compound & symmetry & functional & remark & result \\
\hline
C in Ru at 550 K & - & ML-r2SCAN meta-GGA & - & free energy of segregation to grain boundaries -1.1 eV \\
Ge0.90625Sn0.09375/Si0.3125Ge0.6875 on Ge(001) & - & ML-HSE06 + spin-orbit coupling & this method failed a lab check & electron barrier from the first layer into the second -0.1 eV \\
stack with a mixed oxide of tin (75%) and lanthanum (25%) between amorphous SiO$_2$ and amorphous HfO$_2$ & - & ML-r2SCAN meta-GGA & a learned potential made the glass; this method failed a lab check; the HfO2 is largely crystalline & threshold shift -0.20 V \\
RuV2N2 & Immm & ML-r2SCAN meta-GGA & without LO-TO splitting & highest zone-center phonon frequency 646 cm-1 \\
Y$_4$AuS$_2$ & No. 63 & ML-r2SCAN meta-GGA & - & predicted band gap 0.0 eV \\
RbNaGeF$_6$ & No. 57 & ML-r2SCAN meta-GGA & - & electronic permittivity 1.9 \\
Cu(001) bonded to CaTiO$_3$(001) & - & ML-r2SCAN+rVV10 & this method failed a lab check & work of separation 1.0 J/m² \\
rhombohedral SmSI(0001) grown on Sr$_3$Nb$_2$O$_8$(01-12) [R-3m], lattice match 2 & - & ML-r2SCAN+rVV10 with HSE06 band edges & 4f levels left out & valence offset (film less substrate) 0.5 eV \\
RhAs/Si(110) interface, with segregated Pt & - & ML-r2SCAN with HSE06 band edges & this method failed a lab check & electron barrier 0.7 eV \\
a-As$_{14}$Te$_{17}$Se$_{69}$ (at.%) & - & ML-r2SCAN+rVV10 & a learned potential made the glass & Young's modulus 14 GPa \\
Ba$_4$Ni$_2$Hg$_5$ & No. 139 & ML-r2SCAN meta-GGA & - & predicted band gap 0.0 eV \\
AgBiTe2 & R-3m & ML-r2SCAN meta-GGA & without LO-TO splitting & highest zone-center phonon frequency 126 cm-1 \\